Sr$_{5}$LaMg$_{6}$(010) surface in #71
functional: ML-RPBE
DFT-RPBE adsorption energy E$_{ads}$ of S: -2.85 eV